# A fitted model's guesses for real and hypothetical materials

Formula  Space group  Case  Functional  Remark  Result
Co-Fe-B glass (33 at.% Fe and 17 at.% B, balance Co)  -  -  ML-r²SCAN  a learned potential made the glass; the modulus is about 15% above a fully relaxed glass's  Young's modulus 173 GPa
(0001)-oriented AsBaTi surface  #166  -  ML-r²SCAN+rVV10  -  work function 3.01 eV
F₆Rb₂Si  #225  -  ML-r²SCAN  -  mean electron mass 0.54 m_e
NiP₂Rb₄  #166  -  ML-r²SCAN+rVV10  -  hole mass 4.7 m_e
C₆H₇Ta₂NaO₆  #2  -  ML-r²SCAN+rVV10  -  mean electron mass 6.9 m_e
amorphous As25Te61S14  -  -  ML-r²SCAN  a learned potential made the glass  static dielectric constant 26.3
C₃CoN₆Ti₉  #194  -  ML-r²SCAN+rVV10  -  bulk modulus 277 GPa
AuBa₃N  #11  -  ML-HSE  -  predicted band gap 0.00 eV
Te-Ge-Si-Sn glass (19 at.% Ge, 14 at.% Si and 5 at.% Sn, balance Te)  -  -  ML-r²SCAN with HSE06's shift  a learned potential made the glass; this method failed a lab check  predicted Tauc gap 0.64 eV
(0001)-oriented Mn₂Se₄Tl₃ surface  #166  -  ML-r²SCAN+rVV10  -  surface energy 0.25 J/m2
BaBe₂O₇Sn₂  #139  -  ML-r²SCAN  -  mean electron mass 0.36 m_e
GaHgIO₆  #163  -  ML-r²SCAN and r²SCAN+rVV10  -  electronic permittivity 4.45
C8H6N2O4  Pmn21  -  ML-r²SCAN+rVV10  without LO-TO splitting  top optical phonon 3331 cm-1
Sr3O2(SO4)  Ccce  F on O's site  ML-r²SCAN with HSE06 band edges  further charges may be stable  transition level above valence band (+1/0) 3.69 eV
NaCl (100) on top of GaBO₃ (101̄4)  -  -  ML-r²SCAN+rVV10 with HSE06 band edges  -  valence offset (film less substrate) 0.93 eV
Bi₃LuO₁₃PbSn₃  #173  -  ML-r²SCAN  -  energy of formation -1.84 eV/atom